At the ML-r²SCAN with HSE06's shift level, a-Ge–Si–Te (32 at.% Ge, 14 at.% Si and 54 at.% Te) (remark: a learned potential made the glass; this method failed a lab check) shows a predicted band gap energy by the Tauc method of 0.6 eV.
According to ML-r²SCAN with HSE06 band edges, a La-for-Y substitution in yttria (Ia-3, #206) (remark: further charges may be stable) has a (0/−1) CTL above the VBM of 5.4 eV.